About these data: all values are estimated by a machine-learned model of the named method and are neither calculated nor measured. Some random noise has been added.

The ML-estimated HSE06 value of the pair binding energy (neutral charge states, negative if unbound) for Sb on the Ge sublattice with a single Ca atom replacing Si as its nearest neighbour in SiGe, ordered as zinc blende (the real alloy is random) is 1.74 eV.
With ML-estimated HSE06, the binding energy (neutral pair relative to its separate neutral parts, positive if bound) for a complex of interstitial C and one Ba atom in place of a host Al atom at nearest-neighbour separation in rhombohedral LaAlO3 is 1.99 eV.
We report the ML-estimated HSE06 pairing energy (isolated neutral defects minus neutral pair, positive if bound) for the centre in germanium resulting from the capture of a single Pd interstitial by a vacancy as 2.9 eV.
Within ML-estimated r2SCAN, the solute segregation energy (energy with the dopant at its preferred interface site less that with it in the semiconductor) for interstitial Nb sitting between the amorphous Sc0.9Hf0.1O1.55 film and the Si(001) surface (remark: an idealized interface; a learned potential made the glass) comes to about 0.4 eV.
Entry for Ta3N5(011) (pseudobrookite structure) covered first with 12.5 atoms/nm² of O and then with Cu(111) (remark: this method failed its lab check): ML-estimated r2SCAN+rVV10 relaxed film-substrate work of separation = 1.1 J/m².
With the ML-estimated r2SCAN functional, the bulk-to-interface transfer energy (dopant energy at the best interface site minus that in the semiconductor) for the Ag3Sn/Ge(001) interface with Si on a host lattice site (remark: an idealized interface) works out to -0.1 eV.
ML-estimated r2SCAN | one Ag atom in an interstitial position at the boundary between Ge(001) and a film of YSb (remark: an idealized interface) | segregation energy (dopant energy at the best interface site minus that inside the semiconductor) | -1.95 eV
For the relaxed interfacial work of separation of Ba(110) deposited over Mn at a coverage of 2.25 ML on N-ended antiperovskite-type Ti3AlN(001) (remark: this method has passed no lab check, and failed one on pairs that react), ML-estimated r2SCAN+rVV10 yields 2.3 J/m².
With the ML-estimated r2SCAN functional, the relaxed work of separation (impurity left on the energetically preferred surface) for Sb(0001)/YB6(111) (calcium hexaboride structure) with 1.57 ML of F between film and substrate (remark: not checked against measurements) works out to 0.0 J/m².
The ML-estimated r2SCAN functional places the minimum segregation energy (interface minus semiconductor interior, at the most favourable site) for the Al_Si substitutional defect at the buried interface of Ca-covered Si(110) (remark: an idealized interface) at -0.7 eV.
The ML-estimated r2SCAN result for the work of separation (relaxed separated slabs minus the joined interface, per unit area, with the impurity on its preferred side) of a layer of W(110) on a substrate of X1 oxyorthosilicate-type La2SiO5(-101) with B at 0.81 monolayer coverage sandwiched between them (remark: not checked against measurements) is 0.67 J/m².
The entry for a vacancy decorated with three Be and one S on adjacent substitutional sites in Ge (Fd-3m) (remark: all defects neutral) records the ML-estimated HSE06 total vacancy-dopant binding energy as about 4.2 eV.
Next is Al(111)/ZrSi(210) (FeB structure) with 7.3e14 O atoms per square centimetre between film and substrate (remark: this method has passed no lab check, and failed one on pairs that react), where ML-estimated r2SCAN+rVV10 puts the work of separation after relaxation at 1.3 J/m2.
At the ML-estimated r2SCAN+rVV10 level, the relaxed separation energy per unit area for the Ru(0001)/Ti-ended PbTiO3(100) (tetragonal perovskite structure) boundary decorated with F at an areal density of 12.2 nm^-2 (remark: this method failed a lab check: a work of adhesion's change between two substrates) is 1.4 J/m2.
The interfacial segregation energy (energy at the preferred interface site, taking the semiconductor interior as zero) obtained with ML-estimated r2SCAN for one Mg atom in place of a host Si atom at the Tl/SiGe(001) interface (remark: an idealized interface) is about -1.33 eV.
The ML-estimated HSE06 data give the binding energy (separated minus paired, all defects neutral) for a defect pair in zinc-blende CdTe with an interstitial Ta atom next to one Cr atom in an interstitial position as about 3.1 eV.
